At the ML-DFT-r2SCAN level, Ba3HSi5B7O24 (space group P1) shows a longitudinal piezoelectric g constant maximised over direction of 58 mV m/N. According to ML-DFT-r2SCAN, RaSi7P10 (space group P1) has a longitudinal piezoelectric g constant maximised over direction of 21 mV m/N. At the ML-DFT-r2SCAN level, BeSiN2 (beryllium silicon nitride) (space group I-42d) shows a longitudinal piezoelectric g constant maximised over direction of 1 mV m/N. At the ML-DFT-r2SCAN level, HfMgAg2S4 (space group I-42m) shows a longitudinal piezoelectric g constant maximised over direction of 116 mV m/N. According to ML-DFT-r2SCAN, Lu3Nd2LaF18 (space group Pm) has a longitudinal piezoelectric g constant maximised over direction of 63 mV m/N. At the ML-DFT-r2SCAN level, LiGaCr4S8 (space group F-43m) shows a longitudinal piezoelectric g constant maximised over direction of 10 mV m/N. At the ML-DFT-r2SCAN level, NaKSiO3 (space group Pna2_1) shows a longitudinal piezoelectric g constant maximised over direction of 118 mV m/N. According to ML-DFT-r2SCAN, Nb8GaPr7O32 (space group C2) has a longitudinal piezoelectric g constant maximised over direction of 38 mV m/N. At the ML-DFT-r2SCAN level, AlBiBa2O5 (space group P2_1) shows a longitudinal piezoelectric g constant maximised over direction of 73 mV m/N. At the ML-DFT-r2SCAN level, BeHf8Pr2Ba2SiN16 (space group I-42m) shows a longitudinal piezoelectric g constant maximised over direction of 22 mV m/N. According to ML-DFT-r2SCAN, PbMg2O4 (space group P4_122) has a longitudinal piezoelectric g constant maximised over direction of 1 mV m/N. According to ML-DFT-r2SCAN, Ra7Fe7Si2Sn7C2O22 (space group Imm2) has a longitudinal piezoelectric g constant maximised over direction of 45 mV m/N.